# Machine-learning estimates for materials that may not exist (not simulated directly)

ML-DFT (r2SCAN) run on a-Ge31Se43Te26 (remark: a learned potential made the glass) finished: dielectric constant κ (static) = 12.9
ML-DFT (r2SCAN) run on AcLi2O6Pu (No. 148) finished: predicted energy band gap = 2.00 eV
ML-r²SCAN+rVV10 run on amorphous In40Ga33Sn17Si10 oxide (remark: a learned potential made the glass) finished: formation energy = -1.97 eV atom⁻¹
ML-HSE06 + spin-orbit coupling run on GaAs0.625Sb0.375–In0.6875Al0.3125P heterointerface, pseudomorphic on InP(001) (remark: this method failed a lab check) finished: valence-band edge of GaAs0.625Sb0.375 above that of In0.6875Al0.3125P = 0.85 eV
ML-DFT (r2SCAN) run on Ga4RhZr (No. 63) (remark: without LO-TO splitting) finished: highest phonon wavenumber at q = 0 (without LO–TO splitting) = 267 1/cm
ML-DFT (r2SCAN) run on SrCa2B12O21 (Pm), (110) surface finished: valence band maximum below the vacuum level = 6.42 eV
ML-DFT (r2SCAN) run on Cr (No. 194), dilute solid solution of sulfur finished: heat of solution with respect to the pure elemental solute = 0.69 eV
ML-RPBE run on Ba2Cu4NiSr3 (No. 63), (310)-oriented surface finished: RPBE-calculated adsorption energy E_ads for CO = -1.43 eV